Formula	Theory	Remark	Result
ε-GaSe(0001) on rhombohedral BaTiO3(11-20)	ML-r2SCAN+rVV10 with HSE06 band edges	-	valence band offset (GaSe relative to BaTiO3) 1.67 eV
cubic NaBr(110) on tetragonal Bi2O2Te(103)	ML-r2SCAN+rVV10 with HSE06 band edges	-	valence band offset (NaBr relative to Bi2O2Te) -2.39 eV
cubic AlP(110) on orthorhombic Sb2Se3(100)	ML-r2SCAN+rVV10 with HSE06 band edges	-	valence band offset (AlP relative to Sb2Se3) -0.12 eV
rhombohedral NaRhO2(10-14) on orthorhombic MoO3(100)	ML-r2SCAN+rVV10 with HSE06 band edges	-	valence band offset (NaRhO2 relative to MoO3) 1.84 eV
P-3m1 SrMg2Sb2(10-11) on Fm-3m SrF2(111)	ML-r2SCAN+rVV10 with HSE06 band edges	-	valence band offset (SrMg2Sb2 relative to SrF2) 6.37 eV
Pnma GdGaO3(110) on P-4m2 AlInAs2(100) [zincblende (110)]	ML-r2SCAN+rVV10 with HSE06 band edges	4f levels left out	valence band offset (GdGaO3 relative to AlInAs2) -3.23 eV
R-3m CdCN2(01-12) on Fm-3m HfO2(110)	ML-r2SCAN+rVV10 with HSE06 band edges	-	valence band offset (CdCN2 relative to HfO2) 1.02 eV
P63/mmc K3As(0001) on P63/mmc InGaO3(0001)	ML-r2SCAN+rVV10 with HSE06 band edges	-	valence band offset (K3As relative to InGaO3) 3.55 eV
hexagonal MoTe2(0001) on trigonal SiO2(10-11), lattice match 3	ML-r2SCAN+rVV10 with HSE06 band edges	-	valence band offset (MoTe2 relative to SiO2) 4.35 eV
tetragonal AgGaS2(101) on rhombohedral InSe(0001), lattice match 2	ML-r2SCAN+rVV10 with HSE06 band edges	-	valence band offset (AgGaS2 relative to InSe) -0.19 eV
cubic ZnSe(100) on loellingite FeAs2(101)	ML-r2SCAN+rVV10 with HSE06 band edges	-	valence band offset (ZnSe relative to FeAs2) -0.65 eV
cubic KCl(100) on cubic Lu2O3(110)	ML-r2SCAN+rVV10 with HSE06 band edges	-	valence band offset (KCl relative to Lu2O3) -1.53 eV
half-Heusler LiZnP(110) on cubic ZrO2(111)	ML-r2SCAN+rVV10 with HSE06 band edges	-	valence band offset (LiZnP relative to ZrO2) 3.38 eV
cubic RbI(100) on tetragonal PbTiO3(100)	ML-r2SCAN+rVV10 with HSE06 band edges	-	valence band offset (RbI relative to PbTiO3) 0.20 eV
cubic BP(110) on tetragonal BaTiO3(100)	ML-r2SCAN+rVV10 with HSE06 band edges	-	valence band offset (BP relative to BaTiO3) 2.05 eV
InSe(0001) [P63/mmc] on hexagonal CdSe(10-10)	ML-r2SCAN+rVV10 with HSE06 band edges	-	valence band offset (InSe relative to CdSe) 0.28 eV